Approximate values from a learned model for real and hypothetical materials (not calculations).

[ML-r2SCAN+rVV10] Cd3SnS2F6 (P-3m1): enthalpy of formation = -2.02 eV/atom
[ML-DFT (r2SCAN)] monoclinic Na4NbO6Rh (C2): hole effective mass m_h* = 8.9 mₑ
[an ML model of a dielectric-dependent hybrid + spin-orbit coupling] β-Al0.25In0.25Ga1.5O3/β-Al1.5Ga0.5O3 heterojunction, pseudomorphic on β-Al1.25In0.25Ga0.5O3(010) (remark: this method failed a lab check): conduction-band offset (β-Al1.5Ga0.5O3 minus β-Al0.25In0.25Ga1.5O3) = 1.56 eV
[ML-r2SCAN+rVV10] P-4m2 AlGaAs2(100) [zincblende (110)] on F-43m InP(110) (remark: this method failed a lab check): work per unit area to separate the interface into two free surfaces = 1.84 J m-2
[ML-r2SCAN, quasi-harmonic to first order] cubic CGaSc3 (Pm-3m): mean linear thermal expansion coefficient at 300 K from r2SCAN = 7.9 ppm/K
[ML-r2SCAN+rVV10] bismuth ferrite (11-20) covered by ScPt3(111) (remark: this method failed a lab check): work per unit area to separate the interface into two free surfaces = 2.54 J m-2
[ML-DFT (r2SCAN)] trigonal N4Pt3Y2 (P-3m1): estimated electronic band gap = 0.00 eV
[ML-r2SCAN+rVV10] orthorhombic As3Ge2Si (Fddd): B_0 = 34.2 GPa
[ML-DFT (PBEsol)] orthorhombic Pt5SeY3 (Pmmn): enthalpy of formation = -1.14 eV/atom
[ML-r2SCAN+rVV10] EuOs4B4 (P42/n), (001) surface: vacuum work function = 4.29 eV
[ML-DFT (r2SCAN)] LaFe2Ni3B8 (I4/mmm): intrinsic resistivity at 300 K = 43.5 uOhm cm
[ML-DFT (r2SCAN)] CaRh3Sc5 (Pmma): estimated electronic band gap = 0.00 eV
[ML-r2SCAN+U+rVV10] triclinic MnNO5 (P1): B_0 = 22.0 GPa
[ML-DFT (r2SCAN)] orthorhombic KLiNaP7(101) surface (P2_12_12_1): E_vac − E_VBM = 4.22 eV
[ML-r2SCAN+rVV10 with HSE06 band edges] molybdenum(110) contact on BaMg2P2(10-11) (remark: this method failed a lab check): φ_Bn = 0.04 eV
[ML-r2SCAN+rVV10 with HSE06 band edges] rock-salt niobium nitride (100) contact on lanthanum oxysulfide (01-11) (remark: this method failed a lab check): φ_Bn = 0.88 eV
[ML-DFT (r2SCAN)] NiBi2/aluminum phosphide (001) interface: specific interfacial energy = 0.73 J m-2
[ML-DFT (r2SCAN)] hexagonal Zr (P6_3/mmc), isolated Sn solute atom: enthalpy of solution from the pure element = -1.29 eV
[ML-DFT (r2SCAN)] tetragonal CdCu2GeS4 (I-4): average linear thermal expansivity at T = 300 K = 9.7 ppm/K
[ML-r2SCAN+rVV10] amorphous Si71S23B6 oxide (remark: a learned potential made the glass): dens. = 2.35 g cm⁻³
[ML-r2SCAN with HSE06 band edges] ZrBi/cadmium selenide (0001) interface (remark: this method failed a lab check): φ_Bn = -0.51 eV
[ML-r2SCAN with HSE06 band edges] orthorhombic BiLa3O6 (Cmc2_1), native O interstitial (O(i)) (remark: further charges may be stable): (+1/0) defect level above the top of the valence band = 0.54 eV
[ML-r2SCAN+rVV10] amorphous Ca63Hf37 oxide (remark: a learned potential made the glass): energy of formation from the elements = -3.41 eV/atom
[ML-DFT (r2SCAN)] glassy antimony-carbon (63 at.% Sb and 37 at.% C, 2.618 g/cm3) (remark: a learned potential made the glass): DC dielectric constant = 23.0
[ML-r2SCAN+rVV10 with HSE06 band edges] Fm-3m Pd(100) on I-42d AgGaTe2(110) (remark: this method failed a lab check): φ_Bn = 0.43 eV
[ML-r2SCAN+rVV10] lead sulfide (111) covered by zirconium(10-11) (remark: this method failed a lab check): work per unit area to separate the interface into two free surfaces = 2.64 J m-2
[ML-DFT (r2SCAN)] glassy Al17.3Si14.6Ba6.5O61.6 (remark: a learned potential made the glass): DC dielectric constant = 7.48
[ML-DFT (r2SCAN)] cubic Ta (Im-3m), isolated Pd solute atom: enthalpy of solution from the pure element = -0.74 eV
[ML-DFT (r2SCAN)] hexagonal Al2MnZr6(11-20) surface (P-62m): surface energy = 1.76 J m-2
[ML-hybrid DFT (HSE06)] monoclinic SSe2Zn3 (Cc), substitutional Li impurity at the Zn site (LiZn) (remark: further charges may be stable): (0/−1) defect level above the top of the valence band = 0.06 eV
[ML-DFT (r2SCAN)] In2Pt3Ge (R-3m), (0001) surface: vacuum work function = 4.38 eV
[ML-DFT (r2SCAN)] rhombohedral O14S4Te (R32): hole effective mass m_h* = 10.1 mₑ